These calculated values have been blurred a little, so none is exact.

Based on approximate hybrid DFT (HSE06), the metastable (+/0) donor level below the conduction band for a pair made of silicon at the aluminum position and a vacant aluminum site in rhombohedral lanthanum aluminate (R-3c, #167) (remark: the host may rearrange around Si_Al–v_Al(+1); the host may rearrange around Si_Al–v_Al(0)) is estimated at about 5.18 eV.
Density functional theory with approximate DFT (r2SCAN) puts the migration energy for two-dimensional diffusion in the (0 0 1) plane for migration of the F(O)–Va(O) pair in hexagonal lanthanum oxide (+3 charge state) (remark: The guest and the vacancy have formal charges of one sign, so they may repel, and be kept together only by the definition) at about 0.29 eV.
Approximate DFT (r2SCAN) dopant energy at the interface relative to that in bulk Si0.5Ge0.5 for the Si0.5Ge0.5/Ge(001) heterojunction with H incorporated interstitially at the interface (1.55×10¹⁴ per cm²) (remark: the alloy is an ordered stand-in): -0.01 eV.
The approximate r²SCAN (Ansatz, on a learned potential's structure, coarse mesh) data give the grain boundary segregation energy per defect for a Σ5(310) grain boundary in Cu, second form, with C in hole 2 as 0.1 eV.
Based on approximate hybrid DFT (HSE06), the migration energy for two-dimensional diffusion in the (0 0 1) plane for zirconium hopping between interstitial positions in hexagonal lanthanum oxide (+4 charge state) is estimated at 1.07 eV.
With the approximate r²SCAN with HSE06 band edges functional, the barrier height Φ_Bn for a film of Pd2As on GaN(10-10) (remark: this method failed its lab check) works out to 1.20 eV.
Within approximate r²SCAN+rVV10 with HSE06 band edges, the barrier height Φ_Bp for tetragonal Ba3TiS5(001) covered by hexagonal WN(10-10) (remark: this method failed a lab check: a barrier's change between two metals on one substrate) comes to 1.26 eV.
For Te in place of As at the interface of In0.5Al0.5As on In0.5Ga0.5As(001) (1.44×10¹⁴ per cm²), we find the approximate hybrid DFT (HSE06) dopant energy at the interface relative to that in bulk In0.5Ga0.5As to be about 0.07 eV.
